Formula	Symmetry	Functional	Bulk resistivity at room temperature [μΩ cm]
RbAsW₃O₂	Pmma, No. 51	ML-r²SCAN	50
CaPt2Ge2	P4/nmm	ML-r²SCAN	39.9
RaEu₃Ti₄InAu₃	Pm, No. 6	ML-GGA-PBEsol	118
Sr3Ca3CoSi2IrPt	P-4m2	ML-r²SCAN	39.5
Hf2GaSi2	P4/mbm	ML-r²SCAN	41.1
Hf₃PN	Cmcm, No. 63	ML-GGA-PBEsol	38.3
SrGe₂Bi₈Pd₂Pt₂	I4/mmm, No. 139	ML-r²SCAN	66
LaHfZn₁₇	R3m, No. 160	ML-PBEsol + spin-orbit coupling	25.6
Zr6Sc2CuIr3N2	Pm	ML-r²SCAN	98
Be₃Al₁₄Ni₁₀W	I4mm, No. 107	ML-PBEsol + spin-orbit coupling	18.0
Hf₄P₃N	Pm3̄m, No. 221	ML-r²SCAN	25.6
MgCdGa	C2/m, No. 12	ML-r²SCAN	12.6
Be₂Nb₃B₁₀C₃	Cmcm, No. 63	ML-r²SCAN	24.3
SmCrGe₃	P6₃/mmc, No. 194	ML-r²SCAN	78
SrMg₂Si₂	I4/mmm, No. 139	ML-GGA-PBEsol	40.1
SrPdZn₂Sn	Imm2, No. 44	ML-r²SCAN	24.2
Cu₂In₃Ge	P4̄m2, No. 115	ML-r²SCAN	8.6
ScV₅Ga₉Fe₁₅C₇	Pmm2, No. 25	ML-r²SCAN	100
Sr₂Ta₉Zn₆Rh₃	R3̄m, No. 166	ML-PBEsol + spin-orbit coupling	80
La₃Ni₄Sb₂Pd	Fm3̄m, No. 225	ML-r²SCAN	101
Au₃In₇	Im3̄m, No. 229	ML-r²SCAN	15.5
RhNi₂N₄	Immm, No. 71	ML-r²SCAN	32.0
Pd₃AgTe	P2₁/m, No. 11	ML-r²SCAN	27.3
RhHfTe₂	P3̄m1, No. 164	ML-GGA-PBEsol	61